Machine-learning estimates (not calculations).

VO(NO3)3 (space group P21/c) | ML-r2SCAN+rVV10 and r2SCAN | mean energy of the longitudinal polar phonons 54.2 meV
Ba3InCl3F6 (space group P63/m) | ML-r2SCAN meta-GGA | mean energy of the longitudinal polar phonons 33.1 meV
CsTi2SbO6 (space group P-1) | ML-r2SCAN meta-GGA | mean energy of the longitudinal polar phonons 56.5 meV
TiZnSe2S (space group Pm) | ML-r2SCAN+rVV10 and r2SCAN | mean energy of the longitudinal polar phonons 30.3 meV
GeSeO (space group P3m1) | ML-r2SCAN+rVV10 and r2SCAN | mean energy of the longitudinal polar phonons 50.4 meV
Zn4BP7 (space group P-4n2) | ML-r2SCAN meta-GGA | mean energy of the longitudinal polar phonons 31.9 meV
Ba5Se4Te (space group Immm) | ML-r2SCAN+rVV10 and r2SCAN | mean energy of the longitudinal polar phonons 19.9 meV
Ba2ZnMoS6 (space group Fm-3m) | ML-r2SCAN meta-GGA | mean energy of the longitudinal polar phonons 31.1 meV